Estimates from a network trained on simulations for real and hypothetical materials.

With ML-r²SCAN+U shifted to the HSE06 gap, we obtain for columbite-type MnV2O6 a long-wavelength refractive index of 2.66. Calculations on rhombohedral Br3 Fe14 H9 O19 [R32, rhombohedral] with ML-r²SCAN+U shifted to the HSE06 gap yield a long-wavelength refractive index of 2.01. Calculations on rhombohedral Br1 F2 Y1 [R-3m, rhombohedral] with ML-r²SCAN+rVV10 shifted to the HSE06 gap yield a long-wavelength refractive index of 1.72. Calculations on monoclinic As1 Cd2 I3 Zn1 [Pm, monoclinic] with ML-r²SCAN+rVV10 shifted to the HSE06 gap yield a long-wavelength refractive index of 2.35. With ML-r²SCAN+U shifted to the HSE06 gap, we obtain for triclinic Bi1 Dy2 Fe1 Mg2 O11 [P-1, triclinic] a long-wavelength refractive index of 2.22. With ML-r²SCAN+rVV10 shifted to the HSE06 gap, we obtain for monoclinic Cl11 Hg5 Tl1 [C2/m, monoclinic] a long-wavelength refractive index of 1.98. Calculations on triclinic Au8 Ge4 S8 Se8 Sr1 Y3 [P-1, triclinic] with ML-r²SCAN+rVV10 shifted to the HSE06 gap yield a long-wavelength refractive index of 2.76. With ML-r²SCAN shifted to the HSE06 gap, we obtain for trigonal H1 N3 Zr2 [P3m1, trigonal] a long-wavelength refractive index of 2.68. Calculations on rhombohedral Ag1 Br6 Ga1 Sn2 [R3, rhombohedral] with ML-r²SCAN+rVV10 shifted to the HSE06 gap yield a long-wavelength refractive index of 2.27. With ML-r²SCAN+rVV10 shifted to the HSE06 gap, we obtain for tetragonal Cl5 F10 Np3 [I-4, tetragonal] a long-wavelength refractive index of 1.89. Calculations on monoclinic Br7 Fr3 Pu1 [Cm, monoclinic] with ML-r²SCAN shifted to the HSE06 gap yield a long-wavelength refractive index of 1.80. With ML-r²SCAN shifted to the HSE06 gap, we obtain for rhombohedral B12 Br1 H12 Rb3 [R-3m, rhombohedral] a long-wavelength refractive index of 1.73.